Machine-learning estimates, not calculations

P63/mmc PdTe(10-10) on Pnma Sr3GeO(100) was studied in ML-predicted r²SCAN+rVV10 (remark: this method failed a lab check: work of separation), where its work of separation equals 1.5 J/m².

Within ML-predicted r²SCAN+rVV10, cubic CoSi₂(110) covered by cubic YB₁₂(110) is found to have a work of separation of 4 J/m².

Within ML-predicted r²SCAN+rVV10, Fm-3m Co2MnGa(110) on Cmcm LaRh(010) is found to have a work of separation of 2.6 J/m².

rock-salt CdO(100) covered by tetragonal Mn₂Au(001) was studied in ML-predicted r²SCAN+rVV10 (remark: this method failed a lab check: work of separation), where its work of separation equals 2.7 J/m².

CaFe2O4-type SrIn₂O₄(001) covered by rhombohedral CuInO₂(11-20) was studied in ML-predicted r²SCAN+rVV10, where its work of separation equals 1.2 J/m².

tetragonal Mn₂Au(001) covered by tetragonal NbP(101) was studied in ML-predicted r²SCAN+rVV10, where its work of separation equals 3.4 J/m².

orthorhombic CrB(111) covered by orthorhombic HfTe₅(010) was studied in ML-predicted r²SCAN+rVV10, where its work of separation equals 0.8 J/m².

Pm-3m ThRh3(110) on P6/mmm ScB2(11-20) was studied in ML-predicted r²SCAN+rVV10, where its work of separation equals 5.1 J/m².

Within ML-predicted r²SCAN+rVV10, P42/mnm MoO2(001) on Pmc21 AlGaN2(010) [wurtzite (10-10)] (remark: this method failed a lab check: work of separation) is found to have a work of separation of 2.3 J/m².

tetragonal TiAl₃(112) covered by cubic ScSb(100) was studied in ML-predicted r²SCAN+rVV10, where its work of separation equals 1.6 J/m².

tetragonal Ti₅Si₄(001) covered by cubic MgPd(110) was studied in ML-predicted r²SCAN+rVV10, where its work of separation equals 2.4 J/m².

rhombohedral Bi₂Te₂Se(0001) covered by fcc Al(110) was studied in ML-predicted r²SCAN+rVV10 (remark: this method failed a lab check: work of separation), where its work of separation equals 0.5 J/m².

rock-salt LiF(100) covered by rhombohedral AlF₃(11-20) was studied in ML-predicted r²SCAN+rVV10, where its work of separation equals 0.6 J/m².

hexagonal SrIn₂P₂(0001) covered by cubic ScPt(111) was studied in ML-predicted r²SCAN+rVV10 (remark: this method failed a lab check: work of separation), where its work of separation equals 2.2 J/m².

tetragonal MnGa(001) covered by NaCl-type ThGe(100) was studied in ML-predicted r²SCAN+rVV10, where its work of separation equals 2.6 J/m².

Within ML-predicted r²SCAN+rVV10, hexagonal BaAgP(10-10) covered by tetragonal Rb₂CaH₄(001) is found to have a work of separation of 0.7 J/m².